chromium(110)–β-YF3-structured yttrium fluoride (010) interface
functional: ML-r2SCAN+rVV10
remark: this method failed a lab check
ideal work of separation: 0.65 J/m2

Cd₀.₃₇₅Zn₀.₆₂₅Se/In₀.₄₃₇₅Al₀.₅₆₂₅As₀.₁₈₇₅P₀.₈₁₂₅, (001) orientation, at the in-plane lattice constant of InP
functional: ML-HSE06 with spin–orbit coupling
remark: this method failed a lab check
conduction band discontinuity ΔEc (positive if higher in In₀.₄₃₇₅Al₀.₅₆₂₅As₀.₁₈₇₅P₀.₈₁₂₅): 0.38 eV